# Machine-learning estimates for materials that may not exist

compound & symmetry & system & method & adsorption energy ΔE_H calculated with the BEEF-vdW functional [eV] \\
\hline
ZrB2 & P6/mmm & (10-11) surface & ML-BEEF-vdW, on RPBE's structures & -0.87 \\